Rough figures, taken from calculations and perturbed at random

Task: estimate the approximate HSE06 result for C substituting for O directly beside N on the O sublattice in HfO2 [Pca21].
Answer: binding energy for C_O(-2) + N_O(-1) → C_O–N_O(-3) -0.54 eV